# Learned estimates of DFT results for possibly hypothetical materials

formula & symmetry & case & theory & remark & result \\
\hline
C6H14MgN8O14 & P-1 & (-121) surface & ML-r²SCAN+rVV10 & - & valence band maximum below the vacuum level 6.60 eV \\
nitronium hexafluoroarsenate & C2/m, monoclinic & - & ML-r²SCAN+rVV10 & - & valence-band hole effective mass 13.1 mₑ \\
AuSi$_{4}$AlSe$_{8}$ & P-42m, tetragonal & - & ML-r²SCAN+rVV10 & without LO-TO splitting & top zone-centre optical mode 493 cm⁻¹ \\
amorphous La$_{0.54}$Si$_{0.46}$O$_{0.96}$N$_{0.52}$ & - & - & ML-r2SCAN meta-GGA & a learned potential made the glass & E$_{form}$ -2.68 eV/atom \\
Ba5Mo2O9 & I4/mmm & - & ML-DFT (PBEsol) & - & intrinsic resistivity at 300 K 34.4 uOhm cm \\
yttrium rhodium phosphide (YRh$_{5}$P$_{2}$) & Immm, orthorhombic & (110) face & ML-r2SCAN meta-GGA & - & γ$_{surf}$ 1.78 J/m² \\
Pt3Sn(111) on ZnTiO3(0001) (ilmenite structure) & - & - & ML-r²SCAN+rVV10 with HSE06 band edges & - & electron Schottky barrier 2.33 eV \\
NbSb$_{31}$O$_{48}$(001) surface & P1, triclinic & - & ML-RPBE & - & DFT (RPBE) adsorption energy for C* 4.53 eV \\
amorphous Zr50Bi37Ga13 oxide & - & - & ML-r²SCAN+rVV10 & a learned potential made the glass & gravimetric density 6.71 g/cm3 \\
amorphous Si91S9 oxide & - & - & ML-r²SCAN+rVV10 & a learned potential made the glass & gravimetric density 2.27 g/cm3 \\
Fe(BrO$_{3}$)$_{3}$(10-10) surface & P6$_{3}$, hexagonal & from the bulk band edges & ML-HSE06 hybrid DFT & - & valence band maximum below the vacuum level 9.77 eV \\
Y6ON2S3 & C2/m & - & ML-r2SCAN meta-GGA & - & formation energy from the elements -2.28 eV/atom \\
NdCo4Ga & P6/mmm & (10-13) surface & ML-r2SCAN meta-GGA & - & work function 3.76 eV \\
Nb3Ni & Pm-3n & Nb migration by the vacancy mechanism, path: the easiest & ML-r²SCAN on a learned potential's paths & - & migration barrier 0.52 eV \\
C$_{4}$H$_{10}$Cu$_{2}$Cl$_{2}$N$_{2}$ & C2/c, monoclinic & - & ML-r²SCAN+rVV10 & - & CBM effective mass 1.11 mₑ \\
SbAs3PdPt2O2 & Cmm2 & - & ML-r2SCAN meta-GGA & - & modulus of rigidity 36.5 GPa \\
interface of β-Ga$_{2}$O$_{3}$ with β-AlGa$_{0.75}$In$_{0.25}$O$_{3}$, pseudomorphic on β-Al$_{0.25}$In$_{0.25}$Ga$_{1.5}$O$_{3}$(010) & - & - & an ML model of a dielectric-dependent hybrid with spin–orbit coupling & this method failed a lab check & barrier height for electrons going from β-Ga$_{2}$O$_{3}$ to β-AlIn$_{0.25}$Ga$_{0.75}$O$_{3}$ 0.62 eV \\
Bi2Ti3O9 & Cc & (010) surface, from the bulk band edges & ML-HSE06 hybrid DFT & - & valence band maximum below the vacuum level 7.37 eV \\
monolayer Sb$_{2}$Te$_{3}$ contacted by Bi (0001) & - & - & ML-r²SCAN+rVV10 & - & unrelaxed work of separation W$_{sep}$ 0.34 J/m² \\
Li$_{3}$Sc$_{4}$Al$_{2}$NiIr$_{6}$ & R-3m, rhombohedral & - & ML-r2SCAN meta-GGA & - & bulk modulus B$_{0}$ 154 GPa \\
C2/m Ti8Se3(20-1) on Imma Zn2SnO4(001) [spinel (100)] & - & - & ML-r²SCAN+rVV10 with HSE06 band edges & this method failed a lab check & electron Schottky barrier -0.14 eV \\
Ni$_{3}$Ge$_{3}$V$_{2}$O$_{12}$ & I2$_{1}$2$_{1}$2$_{1}$, orthorhombic & - & ML-r²SCAN+U & - & bulk modulus B$_{0}$ 199 GPa \\
BL SnF$_{4}$ & - & - & ML-r²SCAN+rVV10 & this method failed a lab check & work of adhesion 0.472 J/m² \\
Zr2FeAu3Ni4 & P-4m2 & - & ML-r2SCAN meta-GGA & - & Drude plasma energy ħΩ_p 3.06 eV \\